Q: What does ML-DFT-r2SCAN give for TaNb$_{5}$W$_{2}$ intermetallic (I4/mmm)?
A: The reflectance at 550 nm is 55.1 %.

Q: What does ML-r²SCAN+rVV10 give for Sn$_{2}$MgAu$_{3}$Ga$_{4}$ intermetallic (P-4m2)?
A: The reflectance at 550 nm is 67.0 %.

Task: estimate the ML-DFT-r2SCAN result for ScMgPd4In2 (R-3m).
Answer: reflectance at 550 nm 44.7 %

Task: estimate the ML-DFT-r2SCAN result for Mg$_{8}$Ir$_{2}$Ni intermetallic (C2/m).
Answer: reflectance at 550 nm 59.1 %

Q: What does ML-DFT-r2SCAN give for MnSn$_{2}$Pt$_{2}$ intermetallic (P2/c)?
A: The reflectance at 550 nm is 54.4 %.

Task: estimate the ML-DFT-r2SCAN result for CaCu$_{3}$Au$_{2}$ intermetallic (P6/mmm).
Answer: reflectance at 550 nm 58.9 %

Task: estimate the ML-DFT-r2SCAN result for Ca$_{2}$Mg$_{3}$Zn$_{4}$Cu intermetallic (P-4m2).
Answer: reflectance at 550 nm 77.9 %

Task: estimate the ML-DFT-r2SCAN result for HoCu4Ag (#216).
Answer: reflectance at 550 nm 58.8 %

Q: What does ML-DFT-r2SCAN give for MgNbRu$_{2}$ intermetallic (Fm-3m)?
A: The reflectance at 550 nm is 55.1 %.

Q: What does ML-DFT-r2SCAN give for La2Ni8P (Immm)?
A: The reflectance at 550 nm is 56.0 %.

Task: estimate the ML-DFT-r2SCAN result for the yttrium cobalt silicide Y$_{4}$Co$_{7}$Si$_{6}$ (Im-3m).
Answer: reflectance at 550 nm 53.4 %

Task: estimate the ML-DFT-r2SCAN result for Mg$_{2}$Pt$_{4}$GaAl intermetallic (P4/mmm).
Answer: reflectance at 550 nm 52.8 %

Q: What does ML-DFT-r2SCAN give for Sc$_{3}$Ag$_{2}$Pt intermetallic (P4/mmm)?
A: The reflectance at 550 nm is 36.3 %.

Task: estimate the ML-DFT-r2SCAN result for the calcium potassium yttrium silicide CaKY$_{2}$Si$_{4}$ (P2/m).
Answer: reflectance at 550 nm 40.0 %

Q: What does ML-DFT-r2SCAN give for Mg$_{3}$Rh$_{2}$CuIn$_{3}$ intermetallic (P-62m)?
A: The reflectance at 550 nm is 52.5 %.

Task: estimate the ML-DFT-r2SCAN result for Ir$_{2}$MoIn intermetallic (P4/mmm).
Answer: reflectance at 550 nm 58.2 %

Task: estimate the ML-DFT-r2SCAN result for ErTi$_{2}$Ga$_{4}$ intermetallic (I4/mmm).
Answer: reflectance at 550 nm 49.7 %

Task: estimate the ML-DFT-r2SCAN result for the palladium silver chloride Pd$_{6}$Ag$_{5}$Cl (Immm).
Answer: reflectance at 550 nm 53.8 %

Q: What does ML-DFT-r2SCAN give for Al17VSb2Rh8 (P4/mmm)?
A: The reflectance at 550 nm is 49.1 %.

Task: estimate the ML-DFT-r2SCAN result for Ag$_{2}$Ni$_{2}$Zn$_{3}$MgCa$_{5}$ (P2$_{1}$/m).
Answer: reflectance at 550 nm 65.8 %

Task: estimate the ML-r²SCAN+rVV10 result for the barium silver scandium selenide BaAg$_{2}$ScSe$_{4}$ (I222).
Answer: reflectance at 550 nm 21.5 %

Q: What does ML-r²SCAN+rVV10 give for the calcium hafnium selenide CaHf$_{4}$Se$_{8}$ (R-3m)?
A: The reflectance at 550 nm is 29.6 %.

Q: What does ML-DFT-r2SCAN give for Ga$_{10}$Ge$_{3}$Sb$_{3}$Ir$_{6}$Rh$_{4}$ (Cm)?
A: The reflectance at 550 nm is 46.6 %.

Task: estimate the ML-DFT-r2SCAN result for Sc$_{6}$GeTe$_{3}$Ga$_{2}$ (C2/m).
Answer: reflectance at 550 nm 39.4 %